Rough figures, taken from calculations and perturbed at random

According to approximate HSE06, the complex formed by a Lu atom occupying a Hf lattice site and a Sc atom occupying a Hf lattice site in monoclinic hafnium oxide (remark: the host may rearrange around Lu_Hf–Sc_Hf(+2); the host may rearrange around Sc_Hf(+1)) has a binding energy for Lu$_{\mathrm{Hf}}^{+1}$ + Sc$_{\mathrm{Hf}}^{+1}$ -> (Lu$_{\mathrm{Hf}}$-Sc$_{\mathrm{Hf}}$)$^{+2}$ (positive = bound) of 0.78 eV.